Surrogate-model predictions

| formula | method | work of separation W_sep [J/m^2] |
|---|---|---|
| CoB(001) (Pnma)/Dy(10-10) (P6₃/mmc) interface | ML-predicted r2SCAN+rVV10 | 3.82 |